Calculated results with some random noise added

approximate HSE06 gives P on Si's site next to Ti on Si's site in beta-Si3N4 (P63/m) a pair binding energy (positive means attraction) for (P_Si-Ti_Si) (q = 0) formed from P_Si (q = +1) + Ti_Si (q = -1) of 0.98 eV.